README: all listed values are machine-learned estimates of what the stated method would give and should not be cited as calculations or measurements. Some random noise has been added.

Going by surrogate r2SCAN, the relaxed work of separation (impurity left on the energetically preferred surface) for Pd(111) on orthorhombic perovskite-type SrSnO3(001) with 13.0 atoms of Al per square nanometre between them (remark: not checked against measurements) should be 3.0 J/m2.
Next is an overlayer of Os(0001) on C-ended WC(0001) (tungsten carbide structure) with 4.6 C atoms per square nanometre at the buried interface (remark: not checked against measurements), where surrogate r2SCAN puts the relaxed work of separation (impurity left on the energetically preferred surface) at about 3.7 J/m².
Question: For the Cu(111)/C40-type TaSi2(0001) stack with a sheet density of 2.5e14 O atoms per cm² between the layers (remark: not checked against measurements), what is the relaxed work of separation in surrogate r2SCAN? Answer: about 2.10 J/m2.
The surrogate r2SCAN functional places the work of separation (relaxed separated slabs minus the joined interface, per unit area, with the impurity on its preferred side) for the Os(0001)/YF3(001) (β-YF3 structure) boundary decorated with F at 2.3 atoms per nm² (remark: not checked against measurements) at 0.63 J/m².
System: V-ended SrVO3(001) (cubic perovskite structure) coated with V(110), with F impurities at 5.1e14 cm⁻² at the boundary (remark: this method has passed no lab check, and failed one on pairs that react); functional: surrogate r2SCAN+rVV10; work of adhesion (energy per area to part the interface into relaxed surfaces, leaving the impurity where the energy is lower): 1.3 J/m².
When an overlayer of Sn(100) on Nb-ended Nb2AlC(0001) (211 MAX structure) with 1.10 ML of Cl at the buried interface (remark: this method has passed no lab check, and failed one on pairs that react) is treated with surrogate r2SCAN+rVV10, the work of separation (relaxed, with the impurity staying on whichever surface gives the lower energy) is about 0.5 J/m².
Surrogate r2SCAN+rVV10 puts the relaxed interfacial work of separation for Cu(001) bonded to ZrO2-ended BaZrO3(001) (cubic perovskite structure) with O at 3.4 atoms per nm² in between (remark: this method failed a lab check: a work of adhesion's change between two substrates) at about 1.3 J/m2.
Method: surrogate r2SCAN; property: relaxed adhesion energy (work per area to split the interface, minimized over which surface keeps the impurity); structure: TiO2(110) (rutile structure) coated with Cu(111), with S at an areal density of 2.6 nm^-2 at the boundary (remark: not checked against measurements); value: 0.6 J/m².
With exchange and correlation described by surrogate r2SCAN, the relaxed work of separation (cost per unit area of detaching the film, with the impurity on the more favourable face) for Na(110) in contact with polar orthorhombic hafnia-type ZrO2(210) across an interface containing O at a coverage of 0.89 ML (remark: not checked against measurements) is 0.5 J/m2.
[surrogate r2SCAN] The interfacial work of separation (both surfaces relaxed, impurity retained by the one that binds it more strongly) for the Rh(111)/Si3N4(0001) (α-silicon nitride structure) interface after the addition of a sheet density of 7.7e14 F atoms per cm² (remark: not checked against measurements) is about 0.8 J/m2.
In surrogate r2SCAN, the relaxed separation work (lower of the values for leaving the impurity on the film or on the substrate) associated with the interface between Sr(001) and Zr-ended aluminium diboride-type ZrB2(0001) containing S at 8.7 atoms per nm² (remark: not checked against measurements) is 0.69 J/m².
For CuPd(110) bonded to Hf-ended orthorhombic perovskite-type SrHfO3(101) with 8.3 atoms/nm² of Zr in between (remark: not checked against measurements), we find the surrogate r2SCAN work of separation to be 2.23 J/m².
